Surrogate-model predictions

We ran estimated r2SCAN+rVV10 on Fm-3m Co(110) on P4/mbm Mo3B2(110) and found that its work of separation (WoS) is 5.49 J/m². We ran estimated r2SCAN+rVV10 on I4/mcm CuAl2(101) on Cmcm BaPd(111) and found that its work of separation (WoS) is 1.88 J/m². When Nb₃B₄(001) on MgSb₂O₆(001) is calculated with estimated r2SCAN+rVV10 (remark: this method failed a lab check: work of separation), the work of separation (WoS) is 4.78 J/m². When AuZn(100) on Au(111) is calculated with estimated r2SCAN+rVV10, the work of separation (WoS) is 2.59 J/m². When YSi(111) on LaInO₃(100) is calculated with estimated r2SCAN+rVV10 (remark: this method failed a lab check: work of separation), the work of separation (WoS) is 1.95 J/m². When ThNi₂(101̄1) on LaPd₃(111) is calculated with estimated r2SCAN+rVV10, the work of separation (WoS) is 2.63 J/m². When the interface between Tl(0001) and C(001) (diamond structure) is calculated with estimated r2SCAN+rVV10 (remark: this method failed its lab check), the interfacial cleavage energy is 1.15 J/m². When HoRh(100) on YCuS₂(100) is calculated with estimated r2SCAN+rVV10 (remark: this method failed a lab check: work of separation), the work of separation (WoS) is 2.1 J/m². We ran estimated r2SCAN+rVV10 on Cu(111) on Ba₂PCl(0001) (remark: this method failed a lab check: work of separation) and found that its work of separation (WoS) is 0.62 J/m². When BaAg₂(112) on ScPtSb(110) is calculated with estimated r2SCAN+rVV10 (remark: this method failed a lab check: work of separation), the work of separation (WoS) is 1.51 J/m². We ran estimated r2SCAN+rVV10 on Co₂AlSi₂(112̄0) on CuAu(101) and found that its work of separation (WoS) is 2.72 J/m². When HfS₃(001) on rhombohedral Ga₂O₃(011̄2) is calculated with estimated r2SCAN+rVV10, the work of separation (WoS) is 0.39 J/m².